Q: What does ML-r2SCAN+rVV10 give for Cs4RbI5 [Immm]?
A: The electron effective mass is 0.37 electron masses.

Task: estimate the ML-r2SCAN+rVV10 result for K₂OsCOCl₅ [Pnma, no. 62].
Answer: electron effective mass 21.1 electron masses

Q: What does ML-r2SCAN+rVV10 give for TlGa2AgCl7F [P21/c]?
A: The electron effective mass is 0.96 electron masses.

Task: estimate the ML-r2SCAN+rVV10 result for Li6H6Br4O3Ra [P21/c].
Answer: electron effective mass 0.44 electron masses

Task: estimate the ML-r2SCAN+rVV10 result for CdC₂O₂P₂H₆I₂ [P-1, no. 2].
Answer: electron effective mass 1.18 electron masses

Task: estimate the ML-r2SCAN+U result for K4MnSbO6 [C2].
Answer: electron effective mass 5.2 electron masses

Task: estimate the ML-r2SCAN+U result for K₂HgMo₂O₈ [Fd-3m, no. 227].
Answer: electron effective mass 2.8 electron masses

Task: estimate the ML-DFT-r2SCAN result for Rb₂Na₂HfS₄ [P-1, no. 2].
Answer: electron effective mass 0.77 electron masses